Estimated by a model fitted to DFT

1. R-3 La4Ti3O12(01-12) on Fddd RuGa2(001): surrogate r²SCAN+rVV10 work of separation 1.14 J/m²
2. 1T-PdTe₂(0001) on a hexagonal Nb₃S₄(112̄0) substrate: surrogate r²SCAN+rVV10 work of separation 0.58 J/m²
3. orthorhombic RbO(011) on a β-Lu₂Si₂O₇(110) substrate: surrogate r²SCAN+rVV10 work of separation 0.55 J/m²
4. hexagonal Zn(0001) on a B20 PdGa(110) substrate: surrogate r²SCAN+rVV10 work of separation 2.28 J/m²